Machine-learning estimates, not calculations

* ZB GaAs, In_Ga-Li_Ga complex: ML-HSE06 binding energy of the complex formed via In_Ga(0) + Li_Ga(0) → In_Ga–Li_Ga(0) 0.05 eV
* silicon (Si), complex of substitutional arsenic and vanadium in an interstitial position: ML-estimated DFT-HSE06 binding energy (positive if they attract) (As_Si(+1) + vanadium_i(0) → As_Si–vanadium_i(+1)) 0.16 eV
* 2H-WSe2 (P63/mmc), Nb_W substitution beside C at a Se site: ML-HSE06 binding energy evaluated at the conduction band's bottom -0.85 eV
* germanium, S_Ge substitutional defect immediately neighbouring one Nb atom in place of a host Ge atom: ML-estimated HSE06 fixed-charge binding energy (q = +1) 1.24 eV
* θ-Al2O3, complex of Ti at a site normally held by Al and Mg substituting for Al at nearest-neighbour separation: ML-HSE06 binding energy of the neutral pair 3.76 eV
* β-Ga2O3, complex of Mo at a Ga site and the O vacancy: ML-HSE06 binding energy, neutral complex from neutral partners 0.4 eV
* bixbyite In2O3, C on O's site next to Sc on In's site: ML-predicted HSE06 complex binding energy for total charge +6 0.45 eV
* rutile GeO2, C substituting for O next to Sc substituting for Ge: ML-HSE06 E_B (neutral) 1.76 eV
* alpha-quartz SiO2, Si_i defect next to one Al atom in place of a host Si atom: ML-estimated HSE06 pair binding energy for a Fermi level at mid-gap 3.11 eV
* zinc-blende ZnS, single As atom replacing Zn adjacent to Ga substituting for S: ML-estimated HSE06 association energy for As_Zn(+1) + Ga_S(+1) → As_Zn–Ga_S(+2) 0.59 eV
* h-BN (P63/mmc), complex of an In_B substitution and substitutional La on the B sublattice: surrogate HSE06 binding energy when E_F lies at the conduction band's bottom 0.7 eV
* zinc-blende ZnTe, Cl substituting for Te and the F_i defect side by side: ML-HSE06 binding energy for all-neutral constituents 2.86 eV
* cubic Y2O3 (Ia-3), C on the Y sublattice and a vacant Y site on neighbouring sites: surrogate HSE06 pair binding energy (C_Y(-1) + v_Y(-3) → C_Y–v_Y(-4)) 0.12 eV
* 4H-SiC, Cd at a site normally held by Si adjacent to an interstitial O atom: ML-HSE06 complex binding energy for total charge 0 1.2 eV
* hexagonal La2O3 (P-3m1), interstitial N atom adjacent to interstitial Na: ML-estimated HSE06 fixed-charge binding energy (q = +3) -0.05 eV
* ferroelectric orthorhombic HfO2, nearest-neighbor pair of a Li atom at an interstitial site and W on the Hf site: ML-predicted HSE06 binding energy (positive if they attract) (between neutral defects) 1.25 eV